{"formula": "CaZnO2", "sg": "R-3m, #166", "xc": "ML-DFT-HSE06", "electronic contribution to the polarizability [Å³ per formula unit]": 5.43}